Surrogate-model predictions for real and hypothetical materials.

Compound	Symmetry	Case	Theory	Remark	Result
Y6MoO12	P1	-	ML-r²SCAN and HSE06	-	electronic permittivity 4.09
La3Au5	Cmcm	(041) surface	ML-RPBE	-	adsorption energy of COOH by RPBE -1.38 eV
BeCd3S4	P-43m	Be-on-Cd antisite, in the growth that favours it most	ML-r²SCAN with HSE06 band edges	further charges may be stable	formation energy with Fermi level in mid gap 0.25 eV
NiAl/CdS (10-10) Schottky contact	-	-	ML-r2SCAN	-	interface energy 1.08 J/m²
Hf(WO3)2	P-3	-	ML-HSE06+D3	-	energy of formation -2.48 eV per atom
Zn3P4S	Pna2_1	-	ML-r2SCAN	-	mean electron mass 0.64 electron masses
MgB7 (magnesium heptaboride)	Imma	Be at the B position	an ML model of the study of a defect (r²SCAN, against HSE06's band edges)	further charges may be stable	defect's formation energy in mid-gap, under the growth that favours it 1.47 eV
La3RuGe3	Cmcm	(010) surface	an ML model of the study of adsorption in HSE06 (starting from r²SCAN's structures)	-	adsorption energy of COOH by HSE06 -1.81 eV